formula & theory & remark & predicted optical band gap (Tauc) [eV] \\
\hline
a-Sc$_{0.34}$Ti$_{0.17}$Sn$_{0.04}$Se$_{0.45}$ & ML-r2SCAN with HSE06's shift & a learned potential made the glass; this method failed a lab check & 2.30 \\
amorphous Lu60As20Al11W9 oxide & ML-r2SCAN with HSE06's shift & a learned potential made the glass; this method failed a lab check & 4.48 \\
a-HfSiZrO$_x$N$_y$ (Hf:Si:Zr = 61:21:18, O:N = 77:23) & ML-r2SCAN with HSE06's shift & a learned potential made the glass; this method failed a lab check & 3.95 \\
a-ZrO$_x$N$_y$ (O:N = 75:25) & ML-r2SCAN with HSE06's shift & a learned potential made the glass; this method failed a lab check & 3.46 \\
a-Sb$_{0.23}$Te$_{0.26}$Se$_{0.51}$ & ML-r2SCAN with HSE06's shift & a learned potential made the glass; this method failed a lab check & 0.94 \\
amorphous Sb31Ag19S50 & ML-r2SCAN with HSE06's shift & a learned potential made the glass; this method failed a lab check & 1.36 \\
amorphous Si69La19Al12 oxynitride with 50% N & ML-r2SCAN with HSE06's shift & a learned potential made the glass; this method failed a lab check & 4.71 \\
a-Hf$_{0.53}$Y$_{0.47}$O$_{1.765}$ & ML-r2SCAN with HSE06's shift & a learned potential made the glass; this method failed a lab check & 5.49 \\
amorphous Fe92W8 oxide & ML-r2SCAN with HSE06's shift & a learned potential made the glass; this method failed a lab check & 3.84 \\
a-Zr$_{0.7}$Mg$_{0.3}$O$_{1.7}$ & ML-r2SCAN with HSE06's shift & a learned potential made the glass; this method failed a lab check & 5.25 \\
a-Zr$_{0.79}$Si$_{0.13}$Al$_{0.08}$O$_{1.96}$ & ML-r2SCAN with HSE06's shift & a learned potential made the glass; this method failed a lab check & 5.23 \\
a-SiAlCaO$_x$N$_y$ (Si:Al:Ca = 72:23:5, O:N = 27:73) & ML-r2SCAN with HSE06's shift & a learned potential made the glass; this method failed a lab check & 4.80 \\
amorphous Si45Ge55 & ML-r2SCAN with HSE06's shift & a learned potential made the glass; this method failed a lab check & 0.91 \\
amorphous Sb35Si20Se36In9 & ML-r2SCAN with HSE06's shift & a learned potential made the glass; this method failed a lab check & 0.62 \\
amorphous Al46As42P12 oxide & ML-r2SCAN with HSE06's shift & a learned potential made the glass; this method failed a lab check & 5.01 \\
a-Te$_{0.55}$B$_{0.25}$P$_{0.2}$O$_{1.975}$ & ML-r2SCAN with HSE06's shift & a learned potential made the glass; this method failed a lab check & 3.74 \\
a-Ge$_{0.16}$Se$_{0.84}$ & ML-r2SCAN with HSE06's shift & a learned potential made the glass; this method failed a lab check & 1.67 \\
amorphous Si0.7Y0.18La0.12O1.084N0.51 & ML-r2SCAN with HSE06's shift & a learned potential made the glass; this method failed a lab check & 4.96 \\
a-AlSiLaHfO$_x$N$_y$ (Al:Si:La:Hf = 50:19:16:15, O:N = 71:29) & ML-r2SCAN with HSE06's shift & a learned potential made the glass; this method failed a lab check & 4.54 \\
a-Ta$_{0.74}$Ba$_{0.26}$O$_{2.11}$ & ML-r2SCAN with HSE06's shift & a learned potential made the glass; this method failed a lab check & 4.87 \\
a-Al$_{0.78}$Ta$_{0.17}$Ge$_{0.05}$O$_{1.695}$ & ML-r2SCAN with HSE06's shift & a learned potential made the glass; this method failed a lab check & 5.14 \\
a-AlBLaO$_x$N$_y$ (Al:B:La = 53:39:8, O:N = 77:23) & ML-r2SCAN with HSE06's shift & a learned potential made the glass; this method failed a lab check & 5.38 \\
a-Ge$_{0.18}$As$_{0.21}$Te$_{0.61}$ & ML-r2SCAN with HSE06's shift & a learned potential made the glass; this method failed a lab check & 0.66 \\
a-Mg$_{0.5}$W$_{0.37}$Y$_{0.13}$O$_{1.805}$ & ML-r2SCAN with HSE06's shift & a learned potential made the glass; this method failed a lab check & 4.46 \\
a-Ge$_{0.37}$Si$_{0.07}$Te$_{0.11}$S$_{0.45}$ & ML-r2SCAN with HSE06's shift & a learned potential made the glass; this method failed a lab check & 1.10 \\
a-NbZrO$_x$N$_y$ (Nb:Zr = 89:11, O:N = 35:65) & ML-r2SCAN with HSE06's shift & a learned potential made the glass; this method failed a lab check & 2.75 \\
amorphous In$_{0.74}$Hf$_{0.26}$ alloy & ML-r2SCAN with HSE06's shift & a learned potential made the glass; this method failed a lab check & 1.85 \\
amorphous Nb44Zr31Y14Lu11 oxide & ML-r2SCAN with HSE06's shift & a learned potential made the glass; this method failed a lab check & 4.40 \\
a-Ti$_{0.74}$Ta$_{0.26}$O$_{2.13}$ & ML-r2SCAN with HSE06's shift & a learned potential made the glass; this method failed a lab check & 4.11 \\
amorphous Sb11Te43S46 & ML-r2SCAN with HSE06's shift & a learned potential made the glass; this method failed a lab check & 0.77 \\
a-Zr$_{0.75}$Ta$_{0.25}$O$_{2.125}$ & ML-r2SCAN with HSE06's shift & a learned potential made the glass; this method failed a lab check & 4.88 \\
a-Ti$_{0.61}$Al$_{0.34}$Zr$_{0.05}$O$_{1.83}$ & ML-r2SCAN with HSE06's shift & a learned potential made the glass; this method failed a lab check & 4.13 \\